Estimates, from a fitted model

Columns: ML-estimated thermal conductivity λ [W/(cm K)]; ML-estimated bulk modulus [GPa]; ML-estimated average atomic volume [Å³ per atom]; ML-estimated formation enthalpy [eV per atom]; ML-estimated indentation hardness [GPa]
CuCo0.1Sn1.9S4 0.0128 61 21.0 -0.49 2.50
O9Ru2Sr3Tb 0.0198 140 13.34 -2.53 8.4
Cd0.5Mg0.5Ga2Se4 0.0152 43 25.1 -0.86 2.95
Fe1.91Mg0.09SiO4 0.0296 140 10.82 -2.24 6.8
SiAg2S3 0.00274 54 21.0 -0.49 1.78
InP0.94Sb0.06 0.193 67 25.8 -0.33 4.67
CuCr0.75Sn1.25S4 0.0120 72 19.31 -0.62 3.22
LiBrO3 0.0143 30 13.27 -0.74 2.56
EuSnS2 0.0110 47 25.3 -1.47 1.62
lithium telluride (Li3Te) 0.100 26 19.66 -0.96 1.29
Ba2Ca3Sb4SeS10 0.0068 37 26.3 -1.34 1.46
OZr2N 0.278 210 12.12 -2.42 14.5
Zr2Bi2Se2O5 0.0164 100 16.83 -2.17 3.39
CdGa2H6O7 0.0216 57 9.25 -1.43 2.70
ZnGeAs1.9P0.1 0.065 71 22.4 -0.22 6.9
PF3 0.0172 5.1 17.53 -2.43 1.02
KSn3N3 0.075 49 18.72 -0.15 4.53
Cs3Sm2Br9 0.00416 14 37.4 -2.23 0.55
Mn0.21Sn0.79Sb2Te4 0.0071 33 31.4 -0.21 0.69
Pr-Ag-Pd compound PrAgPd 0.197 80 21.4 -0.59 3.01
LiMgSn 0.250 37 22.1 -0.33 2.57
FeSe10V3 (P21/m, No. 11) 0.0142 36 21.8 -0.55 2.33
palladium sulfide (Pd3S4) 0.081 64 18.69 -0.33 2.91
RbHMo3S10 0.0175 17 23.5 -0.59 1.45
Zr1.12Co0.784Ir0.196Sb0.9 0.095 140 18.90 -0.81 8.3
CdGe0.97Sn0.03P2 0.086 78 22.3 -0.17 7.1
barium yttrium sulfide (BaY2S4) 0.0189 65 25.4 -2.46 3.13
CoMn4I2O4 0.0242 47 18.75 -1.51 3.35
samarium scandium sulfide (SmScS3) 0.0154 80 21.4 -2.29 3.45
calcium palladium sulfide (CaPdS2) 0.0337 60 20.3 -1.32 2.61
CeCoSO 0.0278 100 16.28 -2.20 5.3
thulium vanadium antimonide (TmVSb) 0.0405 80 21.8 -0.72 3.89